At the ML-r2SCAN+rVV10 level, Na (110) on Ga-terminated Ti2GaC (0001) (remark: this method failed a lab check) shows a work of separation W_sep of 1.25 J/m2.

According to ML-r2SCAN, BiBe2O4 (Pmna) has a predicted band gap Eg of 0.55 eV.